C₁₀H₁₆Cl₅Cu₃N₄S₂ (space group C2/c) was studied in ML-DFT-r2SCAN, where its r²SCAN bandgap excluding SOC equals 1.50 eV. Within ML-DFT-r2SCAN, P₁₀H₄Br₂ (space group P2₁/c) is found to have a r²SCAN bandgap excluding SOC of 2.19 eV. Al₂GeS₄ (space group P2/m) was studied in ML-DFT-r2SCAN, where its r²SCAN bandgap excluding SOC equals 1.57 eV. LuBiO2Se (space group P21/m) was studied in ML-DFT-r2SCAN, where its r²SCAN bandgap excluding SOC equals 2.28 eV. C₁₀H₁₀AuCl₅N₂ (space group Ibam) was studied in ML-DFT-r2SCAN, where its r²SCAN bandgap excluding SOC equals 1.81 eV. Li5IrH8 (space group Cmmm) was studied in ML-DFT-r2SCAN, where its r²SCAN bandgap excluding SOC equals 2.76 eV. C38H8F20Mo2N2O8 (space group P-1) was studied in ML-DFT-r2SCAN, where its r²SCAN bandgap excluding SOC equals 1.25 eV. Within ML-DFT-r2SCAN, NpTl₂Cs₃O₆ (space group C2/m) is found to have a r²SCAN bandgap excluding SOC of 1.16 eV. FrScGeS3 (space group P21/m) was studied in ML-DFT-r2SCAN, where its r²SCAN bandgap excluding SOC equals 1.25 eV. Within ML-DFT-r2SCAN, Sc₃BiO₆ (space group Pmc2₁) is found to have a r²SCAN bandgap excluding SOC of 3.08 eV. CsAgTl2Br4 (space group P2/m) was studied in ML-DFT-r2SCAN, where its r²SCAN bandgap excluding SOC equals 2.61 eV. La₂LiRbO₄ (space group I4/mmm) was studied in ML-DFT-r2SCAN, where its r²SCAN bandgap excluding SOC equals 3.38 eV.